Machine-learning estimates, not calculations

## monoclinic BiVO4 (010) on HfO2 (100) (Pca21)
surrogate r²SCAN+rVV10 results
work of separation W_sep: 2.3 J/m²

## hexagonal Ti (10-10) on tetragonal Ag2BaGeS4 (001)
surrogate r²SCAN+rVV10 results
remark: this method failed a lab check: work of separation
work of separation W_sep: 3 J/m²

## trigonal CaZn2P2 (10-11) on cubic CdTe (110)
surrogate r²SCAN+rVV10 results
work of separation W_sep: 0.4 J/m²

## hexagonal WC (10-10) on rhombohedral RbHoSe2 (11-20)
surrogate r²SCAN+rVV10 results
remark: this method failed a lab check: work of separation
work of separation W_sep: 1.1 J/m²

## cubic Al (111) on cubic AuZn (111)
surrogate r²SCAN+rVV10 results
work of separation W_sep: 2.2 J/m²

## monoclinic LaVO4 (010) on orthorhombic CaBr2 (100)
surrogate r²SCAN+rVV10 results
work of separation W_sep: 0.6 J/m²

## Fd-3m ZrW2(111) on Cmcm YSi(111)
surrogate r²SCAN+rVV10 results
work of separation W_sep: 3.6 J/m²

## tetragonal NbGa3 (112) on orthorhombic LaBO3 (100)
surrogate r²SCAN+rVV10 results
remark: this method failed a lab check: work of separation
work of separation W_sep: 1 J/m²

## monoclinic Sr2Ru3O10 (100) on tetragonal CoSn2 (101)
surrogate r²SCAN+rVV10 results
work of separation W_sep: 1.2 J/m²

## Ru (0001) on top of Ta-terminated ε-Fe2N-type Ta2N (10−11)
surrogate r²SCAN+rVV10 results
remark: this method has passed no lab check, and failed one on pairs that react
work of separation W_sep: 5.4 J/m²

## trigonal IrGe4 (10-11) on hexagonal MnSb (10-10)
surrogate r²SCAN+rVV10 results
work of separation W_sep: 1.4 J/m²

## cubic NbRh3 (110) on cubic BaF2 (110)
surrogate r²SCAN+rVV10 results
remark: this method failed a lab check: work of separation
work of separation W_sep: 0.9 J/m²

## Pm-3m NbIr3(110) on Fm-3m LiI(100)
surrogate r²SCAN+rVV10 results
remark: this method failed a lab check: work of separation
work of separation W_sep: 1.3 J/m²

## cubic ThTe (111) on orthorhombic ScSi (010)
surrogate r²SCAN+rVV10 results
work of separation W_sep: 1.6 J/m²

## cubic HfW2 (111) on tetragonal Sr4As2O (101)
surrogate r²SCAN+rVV10 results
remark: this method failed a lab check: work of separation
work of separation W_sep: 2 J/m²

## tetragonal CoPt (101) on TiSi2 (021) (Cmcm)
surrogate r²SCAN+rVV10 results
work of separation W_sep: 3.7 J/m²

## hexagonal Re (0001) on cubic Ni3Si (100)
surrogate r²SCAN+rVV10 results
work of separation W_sep: 5.7 J/m²

## trigonal La2O3 (01-11) on trigonal SnSe2 (0001)
surrogate r²SCAN+rVV10 results
work of separation W_sep: 0.5 J/m²

## F-43m NiMnSb(110) on Fm-3m Pd(111)
surrogate r²SCAN+rVV10 results
work of separation W_sep: 3.6 J/m²

## cubic PtIn2 (110) on tetragonal BaTiO3 (110)
surrogate r²SCAN+rVV10 results
remark: this method failed a lab check: work of separation
work of separation W_sep: 0.8 J/m²

## cubic C (110) on monoclinic PbTi3O7 (100)
surrogate r²SCAN+rVV10 results
work of separation W_sep: 0.7 J/m²

## orthorhombic LaRh (010) on cubic Li3Sb (100)
surrogate r²SCAN+rVV10 results
remark: this method failed a lab check: work of separation
work of separation W_sep: 1.2 J/m²

## hexagonal ZrTe (11-20) on orthorhombic Cu3Ge (001)
surrogate r²SCAN+rVV10 results
work of separation W_sep: 1.5 J/m²

## P4/mmm MnPt(001) on C2/c ZrMo2O8(001)
surrogate r²SCAN+rVV10 results
remark: this method failed a lab check: work of separation
work of separation W_sep: 2.2 J/m²